ML-r²SCAN predicts that ZnIn5Ga (space group C2/c, monoclinic) has an incompressibility of 44.4 GPa.
ML-r2SCAN+rVV10 gives SnZnMgInOx glass (Sn:Zn:Mg:In = 29:28:26:17) (remark: a learned potential made the glass) a Young's modulus of 117 GPa.
ML-HSE predicts that Ba-site Nd in barium zinc orthosilicate (space group P63, hexagonal) (remark: further charges may be stable; 4f levels left out) has an ε(+/0) − Ev of 5.08 eV.
ML-r2SCAN with HSE06's shift predicts that HfSiPOx glass (Hf:Si:P = 47:31:22) (remark: a learned potential made the glass; this method failed a lab check) has a predicted Eg (Tauc) of 6.12 eV.
ML-r2SCAN+rVV10 predicts that Ba3AsS (space group P21/m, monoclinic) has a predicted bandgap energy of 0.00 eV.
ML-r2SCAN+rVV10 gives P-3m1 BaMg2Sb2(0001) on Fm-3m LiI(100) (remark: this method failed a lab check) a W_sep of 0.42 J m-2.
ML-r²SCAN gives the a-SiO2/a-HfO2 interface with Po–Mg oxide interlayer (cation ratio 50:50, total cation dose 10.9×10¹⁴ cm⁻²) (remark: a learned potential made the glass; this method failed a lab check; the HfO2 is largely crystalline) a gate threshold voltage shift of -0.708 V.
ML-r²SCAN gives Sc2ZrGaN (space group P4/mmm, tetragonal) a formation energy of -1.18 eV per atom.
ML-r2SCAN+rVV10 with HSE06 band edges gives Pbcn Mo2C(101) on I-42d MgGeAs2(110) (remark: this method failed a lab check) an n-type Schottky barrier height of 0.76 eV.
ML-r²SCAN predicts that MgCu24Al7 (space group Imm2, orthorhombic) has a predicted bandgap energy of 0.00 eV.
ML-r²SCAN predicts that a dilute Bi impurity in niobium (space group Pm-3n, cubic) has an enthalpy of dissolution of the solute from its elemental form of -0.35 eV.
ML-r2SCAN+rVV10 gives BaAgZnAlTe4 (space group I-4, tetragonal) a predicted bandgap energy of 1.10 eV.
ML-r2SCAN+rVV10 predicts that amorphous Hf48Ta42Lu5Si5 oxide (remark: a learned potential made the glass) has a Young's modulus of 116 GPa.
ML-r2SCAN, quasi-harmonic to first order gives barium orthoplumbate (space group Pbam, orthorhombic) an average linear CTE at 300 K (r2SCAN) of 12.4 ×10⁻⁶ K⁻¹.
ML-HSE gives Li on Zn's site in Zn2GeSiP4 (space group I-4) (remark: further charges may be stable) an ε(0/-) − Ev of 0.03 eV.
ML-r2SCAN+rVV10 predicts that a ScTaO4(010) (P2/c)/Sb2Te2Se(0001) (R-3m) junction (remark: this method failed a lab check) has a W_sep of 0.34 J m-2.